1. amorphous Ge0.12Te0.61Se0.27: ML-r²SCAN+rVV10 (remark: a learned potential made the glass) density 5.21 g/cm³